Machine-learning estimates, not calculations

- WC-type TaN, diffusion of the Sc(Ta)-Va(Ta) complex: ML-r2SCAN meta-GGA migration barrier 3.57 eV
- diamond-cubic Si, interstitial Ta diffusion, q = -1: ML-r2SCAN meta-GGA migration barrier 2.27 eV
- zinc-blende BN, interstitial K diffusion, q = +1: ML-HSE06 hybrid DFT migration barrier 1.63 eV
- bulk 2H-WSe₂, interstitial Ta diffusion, q = +2: ML-predicted HSE06 hybrid DFT migration barrier 1.81 eV